Estimates, from a fitted model

For each compound: ML-estimated characteristic Debye temperature [kelvin]; ML-estimated shear modulus [GPa]; ML-estimated formation enthalpy [eV/atom]
HfPZr is 335, 84, -1.22
rhombohedral Sb₁.₇₅Cr₀.₂₅Te₃ (R3̄m, rhombohedral) is 167, 19.0, -0.15
LaPtS is 245, 39.3, -1.65
AuCu₂In is 216, 32.8, -0.12
CuHgO₂ is 207, 23.6, -0.61
triclinic SrWO₀.₉₇S₀.₀₃N₂ (P1, triclinic) is 380, 72, -1.49
ScPb is 225, 33.3, -0.55
B₂Ir₂V is 309, 106, -0.46
orthorhombic Li₂Pt₃Si₅ (Ibam, orthorhombic) is 347, 59, -0.61
FIr₅P₂Sc₂ is 298, 92, -1.14
Ge₄RhSi₂Y is 351, 51, -0.45
CeIn₅Pt is 214, 37.6, -0.56
tetragonal CeNi₂As₀.₄₅Ge₁.₅₅ (I4/mmm, tetragonal) is 303, 48.2, -0.73
B₂CErPd₂ is 337, 64, -0.55
ORu is 446, 81, -0.73
tetragonal Pr₀.₉₆₀₄Y₀.₀₁₉₆Sb₀.₈₁Te₁.₂₁ (P4/nmm, tetragonal) is 217, 30.9, -1.36